Calculated results with some random noise added

approximate r²SCAN run on hafnium(IV) oxide (P21/c, #14), Pd_i diffusion, monoclinic, q=+2 finished: 2D migration barrier in the (1 0 0) plane = 3.52 eV